Rough figures, taken from calculations and perturbed at random

approximate hybrid DFT (HSE06) predicts that a N interstitial defect adjacent to a N interstitial defect (N_i–N_i) in m-HfO2 (remark: N_i–N_i(-6) can rearrange into a lower defect; N_i–N_i(-6) is lower with its parts further apart; the host may rearrange around N_i–N_i(-6); N_i–N_i(-6) may not be converged; N_i(-3) can rearrange into a lower defect; the host may rearrange around N_i(-3); N_i can rearrange into a lower defect) has a binding energy ((N_i-N_i)^-6 from N_i^-3 + N_i^-3, isolated defects minus complex) of -1.7 eV.